Estimated by a model fitted to DFT

- P42/nmc Nb4O5(100) on Fm-3m HgF2(110): ML-predicted r2SCAN+rVV10 (remark: this method failed a lab check: work of separation) work of interfacial separation 4.6 J/m^2
- P4/mmm NbIr(100) on Fd-3m LaRu2(100): ML-predicted r2SCAN+rVV10 work of interfacial separation 4 J/m^2
- P6$_{3}$/mmc Re(0001) grown on P4/mmm TaRu(101): ML-predicted r2SCAN+rVV10 work of interfacial separation 5.19 J/m^2
- Fd-3m YPt$_{2}$(100) grown on F-43m LuNiSb(100): ML-predicted r2SCAN+rVV10 (remark: this method failed a lab check: work of separation) work of interfacial separation 2.5 J/m^2
- Im-3m V(110) grown on P6$_{2}$22 NbGe$_{2}$(10-10): ML-predicted r2SCAN+rVV10 work of interfacial separation 4.03 J/m^2
- Fd-3m NdMg$_{2}$(111) grown on Immm RbO(001): ML-predicted r2SCAN+rVV10 (remark: this method failed a lab check: work of separation) work of interfacial separation 0.27 J/m^2
- I4/m Ti$_{5}$Se$_{4}$(100) grown on R-3c NdAlO$_{3}$(0001): ML-predicted r2SCAN+rVV10 (remark: this method failed a lab check: work of separation) work of interfacial separation 1.22 J/m^2
- Pnma TiSi(110) grown on Pm-3m Sr$_{3}$SnO(110): ML-predicted r2SCAN+rVV10 work of interfacial separation 1.55 J/m^2
- P2$_{1}$/c MoO$_{2}$(100) grown on P-62m Pd$_{2}$Ge(11-21): ML-predicted r2SCAN+rVV10 work of interfacial separation 1.36 J/m^2
- Fm-3m HoAs(100) grown on Fm-3m Th(111): ML-predicted r2SCAN+rVV10 work of interfacial separation 1.77 J/m^2
- Pnma SrNbO3(100) on I-42d CuBSe2(101): ML-predicted r2SCAN+rVV10 (remark: this method failed a lab check: work of separation) work of interfacial separation 1.42 J/m^2
- P63/mcm Y5Si3(10-10) on C2/m CuAl(11-2): ML-predicted r2SCAN+rVV10 work of interfacial separation 2.95 J/m^2
- Pm-3m PrHg(110) on I41md TaAs(103): ML-predicted r2SCAN+rVV10 work of interfacial separation 1.88 J/m^2
- P-3m1 Mg$_{3}$Sb$_{2}$(0001) grown on P-3m1 MgAl$_{2}$C$_{2}$(0001): ML-predicted r2SCAN+rVV10 work of interfacial separation 1.06 J/m^2
- P-6m2 WC(10-11) grown on Pm-3m AuZn(100): ML-predicted r2SCAN+rVV10 work of interfacial separation 3.16 J/m^2
- Im-3m V(100) on F-43m InAs(100): ML-predicted r2SCAN+rVV10 (remark: this method failed a lab check: work of separation) work of interfacial separation 3.4 J/m^2
- Cmcm FeAl$_{6}$(111) grown on P3$_{2}$21 SiO$_{2}$(10-11): ML-predicted r2SCAN+rVV10 (remark: this method failed a lab check: work of separation) work of interfacial separation 2.09 J/m^2
- Fm-3m YSb(100) grown on P6$_{3}$/mmc Os(0001): ML-predicted r2SCAN+rVV10 work of interfacial separation 2.56 J/m^2
- Fm-3m Co(110) on Pm-3m ScF3(100): ML-predicted r2SCAN+rVV10 (remark: this method failed a lab check: work of separation) work of interfacial separation 0.45 J/m^2
- Cu3Au(111) on ThO2(110) (fluorite structure): ML-predicted r2SCAN+rVV10 (remark: this method failed a lab check: a work of adhesion's change between two substrates) work of separation (WoS) 1.03 J/m^2
- C2/m Ni$_{3}$Sn$_{4}$(001) grown on Pm-3m ErMg(100): ML-predicted r2SCAN+rVV10 work of interfacial separation 2.77 J/m^2
- I41/amd Sn(110) on Fm-3m RbF(100): ML-predicted r2SCAN+rVV10 (remark: this method failed a lab check: work of separation) work of interfacial separation 0.26 J/m^2
- P4/mmm Sr$_{2}$Nb$_{5}$O$_{9}$(001) grown on Fm-3m ThSe(100): ML-predicted r2SCAN+rVV10 work of interfacial separation 2.1 J/m^2
- Pnma LaGaO$_{3}$(110) grown on R-3m Sr$_{3}$P$_{2}$O$_{8}$(0001): ML-predicted r2SCAN+rVV10 work of interfacial separation 1.28 J/m^2